Compound	Symmetry	Case	Functional	Remark	Result
monoclinic SrNb2Te4	P2_1/c	Te vacancy (V(Te)), in the growth limit that most favours this defect	ML-r²SCAN+rVV10 with HSE06 band edges	further charges may be stable	formation energy (EF = Eg/2) 2.2 eV
Sr0.5Pb0.5SnO3/AgNbO3 heterostructure on a (001) SrHf0.5Ge0.5O3 substrate	-	-	an ML model of a dielectric-dependent hybrid with spin–orbit coupling	this method failed a lab check	valence band offset Ev(Sr0.5Pb0.5SnO3) − Ev(AgNbO3) -0.2 eV
RuCo(BO3)2	P-1	(102) surface, from the bulk band edges	ML-HSE06 hybrid DFT	-	ionization energy 7.0 eV
monoclinic Ba2Ag2Cd2S5	C2/m	neutral S vacancy (V(S)), S-rich chemical potentials	ML-r2SCAN meta-GGA	-	formation energy 2.0 eV
a-Ge0.45Se0.42Te0.07S0.06	-	-	ML-r²SCAN+rVV10	a learned potential made the glass	formation energy E_f -0.1 eV atom⁻¹
Al3Sb on ZrO2	-	-	ML-r2SCAN meta-GGA	a learned potential made the glass	unrelaxed work of adhesion 1.9 J/m²
bixbyite Ho2O3(110) on monoclinic BiSe2(100)	-	-	ML-r²SCAN+rVV10 with HSE06 band edges	4f levels left out	valence band offset Ev(Ho2O3) − Ev(BiSe2) -1.9 eV
monoclinic Tl3Nd2AsSe6	C2/m	-	ML-r²SCAN+rVV10	4f levels left out	predicted VBM–CBM gap 0.6 eV